Estimated by a model fitted to DFT

Within ML-estimated HSE06, interstitial chromium paired with a fluorine atom at an interstitial site in ferroelectric orthorhombic HfO2 (remark: shallow levels aren't counted) is found to have a +3/+2 level, VBM-referenced of 1.26 eV.
A nearest-neighbor pair of strontium replacing a germanium atom and phosphorus replacing an oxygen atom in quartz-type GeO2 was studied in ML-predicted HSE06 (remark: shallow levels aren't counted), where its +3/+2 thermodynamic level (from VBM) equals 1.99 eV.
Within ML-predicted HSE06, a single H interstitial paired with a single Se atom replacing O at nearest-neighbour distance in monoclinic Ga2O3 (remark: shallow levels aren't counted) is found to have a ε(+5/+3) − E_V of 0.47 eV.
The Pd_C substitutional defect adjacent to one Ge atom in place of a host Si atom in 3C-SiC (space group F-43m) was studied in ML-predicted HSE06 (remark: shallow levels aren't counted), where its -1/-2 level relative to the VBM equals 2.23 eV.